Approximate values from a learned model:

Compound & Symmetry & Theory & CIELAB lightness L* \\
\hline
triclinic Au4Ir2Mg13Pd12Sc6Y3 & P1, #1 & ML-r2SCAN & 79.7 \\
Ba2ZnGa2 & C2/m & ML-r2SCAN & 74.8 \\
monoclinic C2Mo2V & C2/c, #15 & ML-r2SCAN & 79.1 \\
monoclinic HfRu2Si & C2/m, #12 & ML-r2SCAN & 75.5 \\
cubic B12La21Mn8Sn7 & Fm-3m, #225 & ML-r2SCAN & 74.6 \\
triclinic AuBi4Ga6Ir2Pd5 & P1, #1 & ML-r2SCAN & 81.3 \\
monoclinic CaN2Si2Y2 & P21/m, #11 & ML-r2SCAN & 63.5 \\
CaMg2Ag3 & Cmcm & ML-r2SCAN & 91.7 \\
orthorhombic BaCePd2 & Pmmn, #59 & ML-r2SCAN & 72.9 \\
monoclinic Bi2HgSb2 & C2/m, #12 & ML-r2SCAN+rVV10 & 92.5 \\
tetragonal AlCoSrZn2 & P4/mmm, #123 & ML-r2SCAN & 75.1 \\
orthorhombic Ba3Ni3Pt2 & Cmcm, #63 & ML-r2SCAN & 73.9 \\